## K2Ni8Cu (space group R-3m)
ML-r2SCAN meta-GGA results
bulk elastic modulus: 65 GPa